Within ML-r2SCAN with HSE06 band edges, substitutional Yb on the W site (Yb_W) in La2WO6 in P212121 (remark: further charges may be stable) is found to have a (0/-1) acceptor level above the valence band of 1.3 eV. Within ML-PBE0, substitutional Al on the Si site (Al_Si) in SiO2 in P3221 (remark: further charges may be stable) is found to have a (0/-1) acceptor level above the valence band of 2.1 eV. Substitutional Mn on the As site (Mn_As) in paulmooreite (Pb2As2O5) was studied in ML-DD-RSH-CAM (remark: further charges may be stable), where its (0/-1) acceptor level above the valence band equals 1.7 eV. Within ML-HSE, substitutional Nb on the Sn site (Nb_Sn) in BiSnSbO6 in P-31c (remark: further charges may be stable) is found to have a (0/-1) acceptor level above the valence band of 3.2 eV.